Estimates for ideal, clean interfaces

crystal; theory; remark; result
Ti2AlN(0001) grown on hexagonal MoTe2(0001); ML-r2SCAN+rVV10; this method failed a lab check: work of separation; work of separation (WoS) 1.88 J/m2
SrMg(100) grown on MnTe(10-10); ML-r2SCAN+rVV10; this method failed a lab check: work of separation; work of separation (WoS) 1.4 J/m2
TaB(001) grown on Sc3InN(110); ML-r2SCAN+rVV10; -; work of separation (WoS) 3.04 J/m2
La(111) on TiO2(001) (anatase structure); ML-r2SCAN+rVV10; this method failed a lab check: a work of adhesion's change between two substrates; interfacial cleavage energy 2.14 J/m2
Nb5Ge3(110) grown on cubic La(110); ML-r2SCAN+rVV10; -; work of separation (WoS) 2.83 J/m2
HfIr3(100) grown on TlAgTe(100); ML-r2SCAN+rVV10; this method failed a lab check: work of separation; work of separation (WoS) 2.18 J/m2
Sc(0001)/α-MoB-structured WB(112); ML-r2SCAN+rVV10; this method has passed no lab check, and failed one on pairs that react; interfacial cleavage energy 4.08 J/m2
YB2(11-20) grown on Fe(110); ML-r2SCAN+rVV10; -; work of separation (WoS) 3.4 J/m2